Estimated by a model fitted to DFT

P4/mmm FePd(001) on a R-3m NaRhO2(0001) substrate by surrogate r²SCAN+rVV10 (remark: this method failed a lab check: work of separation) => work of separation per unit area 1.02 J m-2
P63/mmc Tc(0001) on Fd-3m Si(110) by surrogate r²SCAN+rVV10 (remark: this method failed a lab check: work of separation) => work of separation per unit area 3.85 J m-2